All results below come from a machine-learned surrogate that estimates what the named method would give; none is a calculation or measurement. Some random noise has been added.

Note on an antimony-on-zinc substitution complexed with a chlorine-on-selenium substitution (SbZn–ClSe) in zinc-blende ZnSe (No. 216): E_b (positive if bound) for neutral defects with ML-estimated hybrid DFT (HSE06) is 1.26 eV.
The ML-estimated hybrid DFT (HSE06) pairing energy (energy released on pairing) for neutral pair from neutral constituents for a zirconium–aluminum defect pair (Zr_Si–Al_Si) in 3C-silicon carbide is 0.4 eV.
Next is Ba on Ga's site next to In on Ga's site in zinc-blende GaAs (F-43m), where ML-estimated hybrid DFT (HSE06) puts the complex binding energy (neutral defects, positive means attraction) at about 0.5 eV.
The short answer is that the ML-estimated hybrid DFT (HSE06) binding energy of the complex (positive means attraction) for neutral defects for a Te atom occupying a N lattice site neighboring a Sb atom occupying a N lattice site in beta-Si3N4 is about 0.38 eV.
Based on ML-estimated hybrid DFT (HSE06), the association energy for neutral defects (positive if bound) for Ba on Zr's site next to Te on O's site in ZrSiO4 (I41/amd) is estimated at 2.2 eV.
The ML-estimated hybrid DFT (HSE06) prediction for the binding energy of the complex (neutral defects, positive = bound) of a defect pair of In-site Na and P-site Si in indium phosphide is 0.2 eV.
As for Si on W's site next to interstitial Fe in 2H-WS2 (P63/mmc), the E_bind (> 0 is attractive) for neutral pair from neutral constituents with ML-estimated hybrid DFT (HSE06) comes out at about 2.23 eV.
In ML-estimated hybrid DFT (HSE06), the binding energy (positive if they attract) (between neutral defects) associated with the Ag–Zn complex (Ag_{Ti}–Zn_{Ti}) in anatase TiO2 is -0.55 eV.
When Ag on Al's site next to La on Al's site in zinc-blende AlAs (F-43m) is treated with ML-estimated hybrid DFT (HSE06), the binding energy (positive if they attract) (between neutral defects) is 0.34 eV.
The table lists the ML-estimated hybrid DFT (HSE06) binding energy (positive if they attract) (between neutral defects) for the P_Al-Si_As associate in aluminum arsenide as 2.8 eV.
Result for the nearest-neighbour pair of the Sb-on-S substitution and an extra Cl atom on the monolayer in 1L MoS₂, ML-estimated hybrid DFT (HSE06) level, pairing energy (isolated neutral defects minus neutral pair, positive if bound): 1.16 eV.
The ML-estimated hybrid DFT (HSE06) value of the association energy (positive means attraction) for neutral pair from neutral constituents for the C_Te–N_Te pair in ZnTe (zinc telluride) (No. 216) is -0.17 eV.
Property: binding energy (positive if they attract) (between neutral defects); system: Cd on Al's site next to Ti on Al's site in rhombohedral LaAlO3 (R-3c); ML-estimated hybrid DFT (HSE06) value: about 4.35 eV.
Estimated association energy (positive if bound) for neutral pair from neutral constituents for interstitial Al next to interstitial Ru in 2H-WSe2 (P63/mmc) (ML-estimated hybrid DFT (HSE06)): 1.2 eV.
For a C–Se defect pair (CO–SeO) in monoclinic zirconium oxide, we find the ML-estimated hybrid DFT (HSE06) binding energy (neutral defects, energy released on pairing) to be 1.09 eV.
